Machine-learning estimates, not calculations

AuSn(0001) on top of Nb3Au(100) / surrogate r2SCAN+rVV10 / work of separation: 3.37 J/m²
neodymium monosulfide (100) on top of SiGe(110) / surrogate r2SCAN+rVV10 (remark: this method failed a lab check: work of separation) / work of separation: 1.42 J/m²
Pbam Pb3O4(100) on P-3m1 Ho2O2Se(0001) / surrogate r2SCAN+rVV10 / work of separation: 0.82 J/m²
t-ZrO2(001) on top of NaHoS2(10-14) / surrogate r2SCAN+rVV10 / work of separation: 0.69 J/m²
lanthanum oxysulfide (0001) on top of lithium nitride (10-10) / surrogate r2SCAN+rVV10 / work of separation: 0.98 J/m²
P-4m2 InGaSb2(100) [zincblende (110)] on P63mc CuI(10-10) / surrogate r2SCAN+rVV10 / work of separation: 0.23 J/m²
YCo5(0001) on top of titanium disilicide (010) [Cmcm] / surrogate r2SCAN+rVV10 / work of separation: 4.53 J/m²
barium(110) on a rutile-structured osmium dioxide (110) substrate / surrogate r2SCAN+rVV10 (remark: this method has passed no lab check, and failed one on pairs that react) / work of separation: 2.85 J/m²